Estimated by a model fitted to DFT

Crystal; Case; Theory; Binding energy when E_F lies at mid-gap [eV]
monoclinic HfO2; Sn_Hf substitution paired with substitutional tellurium on the oxygen sublattice; estimated HSE06; 0.78